Neural-network predictions:

Crystal; Symmetry; Case; Theory; Phonon frequency at which cumulative κ_lat reaches 90% of the total [cm^-1]
monoclinic silver uranium vanadium oxide (AgUVO6); P2_1/c; T = 300 K; ML-r²SCAN; 378
triclinic Ba3Nb6Si4O26; P1; T = 300 K; ML-r²SCAN; 280
C9H8ClCoN3O3; Cc; at 300 K; ML-r²SCAN; 133
KYbSnS4; P21; at 300 K; ML-r²SCAN; 75
orthorhombic cadmium antimonide (CdSb2); Pna2_1; T = 300 K; ML-r²SCAN; 51
Hf3Pd4Bi4; I-42m; at 300 K; ML-r²SCAN; 70
Bi2NiF8; C2/m; at 300 K; ML-r²SCAN; 192
Li2Mg3P2S2; I4/mmm; at 300 K; ML-r²SCAN; 243
LaYSc2S6; P-1; at 300 K; ML-r²SCAN; 162
Sc2GeO5; Cmc21; at 300 K; ML-r²SCAN; 215
orthorhombic strontium scandium arsenide (Sr3ScAs3); Pnma; T = 300 K; ML-r²SCAN+rVV10; 115
orthorhombic Rb2Li2SiO4; Imma; T = 300 K; ML-r²SCAN; 334
tetragonal GaNbO4 (gallium niobate); I4_1md; T = 300 K; ML-r²SCAN; 259
Sr2LaAgF8; P21/c; at 300 K; ML-r²SCAN; 164
rhombohedral lithium zinc scandium sulfide (LiZn2ScS4); R3m; T = 300 K; ML-r²SCAN; 143
YbBi2O4Cl; P4/mmm; at 300 K; ML-r²SCAN; 298